| Formula | Space group | Case | Method | Result |
|---|---|---|---|---|
| Ba2Sr4SiPtO10 | R-3m | temperature: 300 | ML-r²SCAN | average lattice thermal conductivity κL at room temperature without isotope scattering (Boltzmann transport equation, r2SCAN) 2.34 W/m·K |
| CuPd(110)/rutile-structured SiO2(110) | - | - | ML-r²SCAN+rVV10 with HSE06 band edges | n-SBH 3.72 eV |